ML-DFT-HSE06 predicts that B4Fe3LiO10 (P21, No. 4) has a Δn of 0.15.